Output of a DFT surrogate for materials that may not exist.

* Ti3SbN (Pm-3m): ML-r2SCAN ΔH_f -1.0 eV atom⁻¹
* c-BN(110)–VNi2 interface: ML-r2SCAN specific interfacial energy 3.7 J/m2
* a-(K2O)0.282(Al2O3)0.244(HfO2)0.275(SiO2)0.198: ML-r²SCAN with HSE06's shift (remark: a learned potential made the glass; this method failed a lab check) predicted optical gap E_opt from Tauc extrapolation 5.5 eV
* Mn4Ba7O15 (P21/c): ML-r²SCAN+U predicted electronic band gap 2.4 eV
* Al0.5Ga0.5As/AlP0.6875Sb0.3125 on GaAs(001): ML-HSE06 with spin–orbit coupling (remark: this method failed a lab check) CBM of AlP0.6875Sb0.3125 relative to Al0.5Ga0.5As -0.4 eV
* a-(ZrO2)0.479(Al2O3)0.227(ZnO)0.294: ML-r²SCAN+rVV10 (remark: a learned potential made the glass) formation energy relative to the pure elements -3.1 eV atom⁻¹
* bcc Nb, Ge in dilute solid solution: ML-r2SCAN impurity solution energy relative to its pure element -1.0 eV
* cubic KMgF3(110) grown on cubic InSb(110): ML-r²SCAN+rVV10 with HSE06 band edges VBM of KMgF3 relative to InSb -6.3 eV